Properties predicted by machine learning for real and hypothetical materials.

Within ML-HSE06, the point defect C_{Ag} in Ag2VO6As [No. 2] (remark: further charges may be stable) is found to have a (0/+1) CTL above the VBM of 1.9 eV.

The point defect S_{N} in PrC6N9 [No. 63] was studied in ML-r2SCAN with HSE06 band edges (remark: further charges may be stable; 4f levels left out), where its (0/+1) CTL above the VBM equals 2.6 eV.

The point defect N_{i} in Co3In4Mg9N13 [No. 5] was studied in ML-r2SCAN with HSE06 band edges (remark: further charges may be stable), where its (0/+1) CTL above the VBM equals 1.1 eV.

Within ML-HSE06, Li on Tl's site in Li3Tl11Sn2Hg6S20 [C2/c] (remark: further charges may be stable) is found to have a (0/+1) CTL above the VBM of 0.2 eV.

Within ML-HSE06, the point defect Ga_{Li} in Li2CN2 [No. 139] (remark: further charges may be stable) is found to have a (0/+1) CTL above the VBM of 2.4 eV.

Interstitial O in Fe2O3 [C2/m] was studied in ML-HSE06 (remark: further charges may be stable), where its (0/+1) CTL above the VBM equals 1.0 eV.

Within ML-r2SCAN with HSE06 band edges, the point defect O_{i} in Y2C3O9 [No. 199] (remark: further charges may be stable) is found to have a (0/+1) CTL above the VBM of 1.9 eV.

Within ML-r2SCAN with HSE06 band edges, the point defect Se_{N} in BaSe2C2N2 [No. 173] (remark: further charges may be stable) is found to have a (0/+1) CTL above the VBM of 2.0 eV.

Within ML-DD-RSH-CAM, interstitial H in SbAsO3 [P21/c] (remark: further charges may be stable) is found to have a (0/+1) CTL above the VBM of 3.7 eV.

Within ML-HSE06, the point defect P_{S} in AgSbS2 [No. 15] (remark: further charges may be stable) is found to have a (0/+1) CTL above the VBM of 0.3 eV.

N on O's site in V2O5 [Cmcm] was studied in ML-DD-RSH-CAM (remark: further charges may be stable), where its (0/+1) CTL above the VBM equals 2.1 eV.

The point defect Pd_{Mg} in MgS [No. 225] was studied in ML-r2SCAN with HSE06 band edges (remark: further charges may be stable), where its (0/+1) CTL above the VBM equals 0.8 eV.

Within ML-r2SCAN with HSE06 band edges, the point defect Zr_{Ge} in Al6Ge5 [No. 167] (remark: further charges may be stable) is found to have a (0/+1) CTL above the VBM of 0.3 eV.

Mo on V's site in Cu3VS4 [P-43m] was studied in ML-DD-RSH-CAM (remark: further charges may be stable), where its (0/+1) CTL above the VBM equals 1.3 eV.

The point defect V_{Ti} in Ti4MgO9 [No. 59] was studied in ML-HSE06 (remark: further charges may be stable), where its (0/+1) CTL above the VBM equals 1.2 eV.

The point defect F_{i} in AlSrF5 [No. 14] was studied in ML-r2SCAN with HSE06 band edges (remark: further charges may be stable), where its (0/+1) CTL above the VBM equals 1.0 eV.

Interstitial H in Bi2Te2Se [R-3m] was studied in ML-HSE06 (remark: further charges may be stable), where its (0/+1) CTL above the VBM equals 0.7 eV.

The point defect Pr_{Ba} in SnBaO3 [No. 221] was studied in ML-HSE06 (remark: further charges may be stable; 4f levels left out), where its (0/+1) CTL above the VBM equals 2.5 eV.

Within ML-HSE06, the point defect F_{O} in Nb2O5 [No. 12] (remark: further charges may be stable) is found to have a (0/+1) CTL above the VBM of 3.5 eV.

Within ML-r2SCAN with HSE06 band edges, the point defect H_{i} in Rb2O3 [No. 43] (remark: further charges may be stable) is found to have a (0/+1) CTL above the VBM of 0.9 eV.

Within ML-HSE06, interstitial Se in AgGaSe2 [Pna21] (remark: further charges may be stable) is found to have a (0/+1) CTL above the VBM of 0.3 eV.

The point defect Ru_{V} in LaV2O9I [No. 57] was studied in ML-r2SCAN with HSE06 band edges (remark: further charges may be stable), where its (0/+1) CTL above the VBM equals 2.0 eV.

Within ML-r2SCAN with HSE06 band edges, the point defect P_{S} in Ga4BeMg2GeS11 [No. 123] (remark: further charges may be stable) is found to have a (0/+1) CTL above the VBM of 0.8 eV.

The point defect N_{i} in ordered In0.75Ga0.25N [No. 215] was studied in ML-r2SCAN+rVV10 with HSE06 band edges (remark: further charges may be stable), where its (0/+1) CTL above the VBM equals 1.1 eV.

The point defect C_{As} in BaAs2 [No. 7] was studied in ML-HSE06 (remark: further charges may be stable), where its (0/+1) CTL above the VBM equals 0.3 eV.

Within ML-HSE06, the point defect Ba_{Cs} in K2CsSb [No. 225] (remark: further charges may be stable) is found to have a (0/+1) CTL above the VBM of 1.8 eV.

Within ML-HSE06, the point defect Al_{Zn} in SnZnCuAgTe4 [No. 82] (remark: further charges may be stable) is found to have a (0/+1) CTL above the VBM of 0.4 eV.

Within ML-HSE06, the point defect V_{As} in ordered MgGeAs1.5P0.5 [No. 5] (remark: further charges may be stable) is found to have a (0/+1) CTL above the VBM of 0.4 eV.

Within ML-r2SCAN+rVV10 with HSE06 band edges, the point defect Tb_{Cd} in Cd3Se2S [No. 9] (remark: further charges may be stable; 4f levels left out) is found to have a (0/+1) CTL above the VBM of 1.7 eV.

The point defect As_{i} in Zn3Sb2As4 [No. 14] was studied in ML-r2SCAN+rVV10 with HSE06 band edges (remark: further charges may be stable), where its (0/+1) CTL above the VBM equals 0.3 eV.

The point defect Sr_{Ge} in Al3MgGeN5 [No. 160] was studied in ML-r2SCAN with HSE06 band edges (remark: further charges may be stable), where its (0/+1) CTL above the VBM equals 0.6 eV.

Within ML-r2SCAN with HSE06 band edges, the point defect Al_{Sc} in WSc2O6 [No. 136] (remark: further charges may be stable) is found to have a (0/+1) CTL above the VBM of 0.6 eV.